Estimated by a model fitted to DFT

According to surrogate HSE06, the Al_Hf-O_i pair in baddeleyite-type HfO2 has a pair binding energy at total charge -1 of 0.63 eV.